{"compound": "Ba12Pd6Bi", "space_group": "Im-3", "method": "ML-r²SCAN", "real dielectric function ε_1(633 nm)": 1.2}
{"compound": "Al10 Ca1 Ir2", "space_group": "No. 63", "method": "ML-r²SCAN", "real dielectric function ε_1(633 nm)": 8.2}
{"compound": "S1 Ta1 V1", "space_group": "No. 14", "method": "ML-r²SCAN", "real dielectric function ε_1(633 nm)": 2.2}
{"compound": "Ag6 Ga3 Sr6 Zn28", "space_group": "No. 43", "method": "ML-r²SCAN", "real dielectric function ε_1(633 nm)": -15.6}